CsPbF3(100) with a RuAl(110) overlayer
functional: ML-r²SCAN+rVV10 with HSE06 band edges
remark: this method failed a lab check
electron barrier height: 1.71 eV

Sr3Sc2Sb6Te15 (Pnma)
functional: ML-r²SCAN+rVV10
formation energy from the elements: -0.80 eV atom⁻¹

TlPHS3 (C2/m), (010) surface, from the bulk band edges
functional: ML-HSE06
ionization potential: 6.09 eV

InGaSb (In content 12.5%)/AlAsSb (Sb content 68.75%) heterojunction, pseudomorphic on GaSb(001)
functional: ML-HSE06+SOC
remark: this method failed a lab check
valence-band offset (In0.125Ga0.875Sb minus AlAs0.3125Sb0.6875): 0.59 eV

Ni3CaO4 (Pm-3m, no. 221), substitutional Li on the Ni site (Li_Ni)
functional: ML-r²SCAN with HSE06 band edges
remark: further charges may be stable
(0/−) acceptor level above the valence band: 0.36 eV

CuRh2Pt6 (C2/m, no. 12)
functional: ML-r2SCAN
Drude plasma frequency: 4.36 eV

Pd4H3 (R-3m)
functional: ML-HSE06
predicted bandgap: 0.00 eV

SrCa2HgS4 (Cmcm)
functional: ML-r2SCAN
formation energy from the elements: -1.84 eV atom⁻¹

Ni3Mo2O8(TeO3) (C2/m, no. 12)
functional: ML-r²SCAN+U and HSE06
ε∞: 4.37

RuAg3 (Imma), (114) surface
functional: ML-r2SCAN
surface formation energy: 1.12 J/m2

ScTi2C2N (I4/mmm, no. 139)
functional: ML-r2SCAN
rigidity modulus: 188 GPa

Ca2LaZn9Pd2Pt (C2)
functional: ML-r2SCAN
incompressibility: 81 GPa